Estimates for ideal, clean interfaces

* orthorhombic MoGe₂(001) on top of hexagonal Nb₂GaC(0001): surrogate r²SCAN+rVV10 W_sep 4.21 J/m²
* tetragonal YSi₂(001) on top of orthorhombic Ca₂Si(001): surrogate r²SCAN+rVV10 (remark: this method failed a lab check: work of separation) W_sep 1.47 J/m²
* cubic Nb(110) on top of cubic LaPb₃(110): surrogate r²SCAN+rVV10 W_sep 2.2 J/m²
* cubic Ni(100) on top of cubic ScAs(100): surrogate r²SCAN+rVV10 W_sep 2.82 J/m²
* P63/mmc Tc(10-11) on Pm-3m ScPt(110): surrogate r²SCAN+rVV10 W_sep 3.55 J/m²
* cubic MgCu₂(100) on top of cubic Ta₃Al₂C(100): surrogate r²SCAN+rVV10 W_sep 3.59 J/m²
* hexagonal TaSi₂(101̄0) on top of orthorhombic PbBr₂(100): surrogate r²SCAN+rVV10 (remark: this method failed a lab check: work of separation) W_sep 1.14 J/m²
* cubic TmTl(110) on top of orthorhombic ScGe(001): surrogate r²SCAN+rVV10 W_sep 1.87 J/m²
* tetragonal Nb₅Si₃(110) on top of hexagonal YB₂(101̄1): surrogate r²SCAN+rVV10 W_sep 3.16 J/m²
* cubic ScPd₃(100) on top of cubic Li(100): surrogate r²SCAN+rVV10 W_sep 2.69 J/m²
* TiAl(101) in contact with CeO₂(110) (fluorite type): surrogate r²SCAN+rVV10 (remark: this method failed a lab check: a work of adhesion's change between two substrates) W_sep 2.28 J/m²
* Ru(0001) in contact with LiYF₄(112) (scheelite type): surrogate r²SCAN+rVV10 (remark: this method failed a lab check: a work of adhesion's change between two substrates) W_sep 0.63 J/m²
* cubic HoTl(110) on top of orthorhombic Rb₂P₃(111): surrogate r²SCAN+rVV10 (remark: this method failed a lab check: work of separation) W_sep 0.99 J/m²
* hexagonal Pd₂Si(101̄0) on top of cubic Co₂MnSn(111): surrogate r²SCAN+rVV10 W_sep 3.99 J/m²
* hexagonal Hf(101̄0) on top of tetragonal InBi(001): surrogate r²SCAN+rVV10 W_sep 2.05 J/m²
* cubic VTc(110) on top of monoclinic TiO(201̄): surrogate r²SCAN+rVV10 W_sep 3.54 J/m²